Machine-learning estimates for real and hypothetical materials.

1. amorphous Ge20Sb15Ga12Se53: an ML model of a learned potential density 4.91 g/cc
2. Ga₁₈As₃₃S₄₉ glass (at.%): an ML model of a learned potential density 3.48 g/cc
3. Si₀.₅₆Sc₀.₂₂La₀.₁₆Al₀.₀₆O₁.₂₇N₀.₃₄ glass: an ML model of a learned potential density 3.57 g/cc
4. Si₈As₅Te₁₆S₇₁ glass (at.%): an ML model of a learned potential density 2.81 g/cc
5. Ta₀.₆₁Si₀.₂₈Mg₀.₁₁O₁.₂₄N₀.₆₄ glass: an ML model of a learned potential density 6.05 g/cc
6. Si₀.₆₃Al₀.₃₇O₁.₃₂N₀.₃₃ glass: an ML model of a learned potential density 2.61 g/cc
7. Ti₀.₆₆Ga₀.₃₄O₀.₉₂N₀.₆₁ glass: an ML model of a learned potential density 4.61 g/cc
8. (Ta₂O₅)₀.₄₄₃(Al₂O₃)₀.₂₉₆(SiO₂)₀.₂₆₁ glass: an ML model of a learned potential density 5.09 g/cc
9. Si₄As₁₈Se₇₈ glass (at.%): an ML model of a learned potential density 4.04 g/cc
10. amorphous Ti75F25 oxynitride with 19% N: an ML model of a learned potential density 4.46 g/cc
11. Ge₂₀As₃₄Se₁₅S₃₁ glass (at.%): an ML model of a learned potential density 3.65 g/cc
12. Si₀.₅₈Sr₀.₃₂Y₀.₁O₁.₁₉N₀.₃ glass: an ML model of a learned potential density 3.53 g/cc
13. amorphous As48Al4Se31S17: an ML model of a learned potential density 3.93 g/cc
14. Si₁₂Sb₄₄Se₄₄ glass (at.%): an ML model of a learned potential density 4.80 g/cc
15. Ge₃Si₂₅Te₄₅Se₂₇ glass (at.%): an ML model of a learned potential density 4.04 g/cc
16. Ge₂₃As₁₆Te₆₁ glass (at.%): an ML model of a learned potential density 5.25 g/cc